Estimates from a network trained on simulations for possibly hypothetical materials:

| Formula | Symmetry | Case | Functional | Remark | Result |
|---|---|---|---|---|---|
| Ni3As2O11Te | C2/m | at 300 K | ML-r2SCAN+U | - | phonon thermal conductivity of the isotopically pure crystal 4.7 W m⁻¹ K⁻¹ |
| a-Si0.7P0.18Ge0.12O2.09 | - | - | ML-r2SCAN+rVV10 | a learned potential made the glass | mass density (ρ) 2.47 g/cc |
| Ga7Cs3Si6Sb4 | P2/c | - | ML-DFT-HSE06 | - | estimated E_g 0.84 eV |
| PdNiO3 (01-12) | R-3 | from the bulk band edges | ML-r2SCAN+U | - | valence band maximum below the vacuum level 6.47 eV |
| Al0.625In0.375P/In0.4375Al0.4375Ga0.125As0.3125P0.6875 heterostructure, (001) orientation, at the in-plane lattice constant of GaAs | - | - | ML-HSE06 + spin-orbit coupling | this method failed a lab check | hole barrier from In0.375Al0.625P into In0.4375Al0.4375Ga0.125As0.3125P0.6875 -0.30 eV |
| InPt2Sc8 | Imm2 | - | ML-DFT-r2SCAN | - | ħω_p 1.58 eV |
| monolayer PtS2 on a Zn(10-10) electrode | - | - | ML-r2SCAN+rVV10 with HSE06 band edges | this method failed a lab check | φ_Bn 0.78 eV |
| Hf4CaN5 | R-3m | - | ML-DFT-r2SCAN | - | rigidity modulus 163 GPa |